Estimates from a network trained on simulations for real and hypothetical materials:

When amorphous titanium-germanium-silicon (48 at.% Ti, 46 at.% Ge and 6 at.% Si) is calculated with ML-r2SCAN with HSE06's shift (remark: a learned potential made the glass; this method failed a lab check), the estimated Tauc gap is 2.47 eV.